| Compound | Space group | Method | Remark | Result |
|---|---|---|---|---|
| Li3Au7P4 | C2/m | ML-r²SCAN | - | G 22 GPa |
| VRe2Co9 | R3m | ML-r²SCAN | - | bulk modulus K 238 GPa |
| Ag6SrBr7Cl4 | No. 59 | ML-r2SCAN+rVV10 | - | estimated E_gap 0.0 eV |
| amorphous Si0.7Nb0.3O2.15 on GaN | - | ML-r2SCAN with hybrid band edges | a learned potential made the glass; this method failed a lab check | conduction band offset E_c(Si0.7Nb0.3O2.15) − E_c(GaN) 1.9 eV |